However they are worded, all statements below give machine-learned estimates of the named method's results, not calculations or measurements. Some random noise has been added.

The ML-estimated HSE06 value of the pairing energy (isolated neutral defects minus neutral pair, positive if bound) for substitutional Sn on the Si site and the Au_i defect side by side in silicon is 0.4 eV.
The ML-estimated HSE06 value of the pair binding energy for an extra Na atom between lattice sites next to an extra Cl atom between lattice sites in Si (remark: all defects neutral) is about 1.30 eV.
For the Y2In (relaxed from COD 1539401)/Si(111) heterointerface hosting a single As atom replacing Si (remark: an idealized interface), ML-estimated r2SCAN gives the segregation energy (best interface site versus semiconductor bulk, negative values favour pile-up) as -1.7 eV.
Q: What is the ML-estimated r2SCAN best-site segregation energy for the CoSi/Ge(001) heterointerface hosting an interstitial O atom (remark: an idealized interface)? A: about -1.2 eV.
Next is the Zn(0001)/Al-ended Ti2AlC(0001) (211 MAX structure) interface with C at a coverage of 0.89 ML (remark: not checked against measurements), where ML-estimated r2SCAN puts the relaxed separation work (lower of the values for leaving the impurity on the film or on the substrate) at about 0.4 J/m².
Entry for the nearest-neighbour pair of a single N vacancy and the Cl_N substitutional defect in bulk hexagonal BN: ML-estimated HSE06 binding energy (energy released when two neutral defects form a neutral pair) = 4.5 eV.
Estimated neutral complex binding energy for H occupying one N site as a nearest neighbour of the Mn interstitial in GaN (P63mc) (ML-estimated HSE06): about 3.3 eV.
If you need the work of adhesion (energy per area to part the interface into relaxed surfaces, leaving the impurity where the energy is lower) for W(110) on B-ended aluminium diboride-type HfB2(0001) with 4.7e14 atoms/cm² of H where the two meet (remark: not checked against measurements), ML-estimated r2SCAN gives about 3.9 J/m2.
For a system consisting of a pair of adjacent defects in MgO comprising the Zr_Mg substitutional defect and Mn at an interstitial site (remark: all defects neutral), the ML-estimated HSE06 defect-defect binding energy is 3.1 eV.
The best-site segregation energy (interface minus semiconductor interior) for Al on a host lattice site at the plane of contact between Pd and Ge(001) (remark: an idealized interface), according to ML-estimated r2SCAN, is -0.7 eV.
The ML-estimated HSE06 number for the pair stabilization energy (energy saved by combining two neutral defects into a neutral complex) of one Ga atom in place of a host Ge atom and one Pd atom in place of a host Ge atom on neighbouring sites in Ge (Fd-3m) is 0.5 eV.
If ML-estimated HSE06 is used for an extra W atom between lattice sites paired with a vacancy on the O sublattice at nearest-neighbour distance in hafnon, HfSiO4, the resulting neutral-pair binding energy is about 3.3 eV.
Our ML-estimated r2SCAN estimate of the segregation energy (minimum dopant energy over interface sites minus its energy within the semiconductor) for an extra Cu atom between lattice sites at the interface of SiGe(110) with an overlayer of Ni (fcc) (remark: an idealized interface) is -1.56 eV.
With ML-estimated HSE06, the neutral-pair binding energy (positive when the pair is more stable than its separate neutral parts) for the 1NN complex of the V_Hf defect with Ta substituting for Si in HfSiO4 (I41/amd) is 6.9 eV.
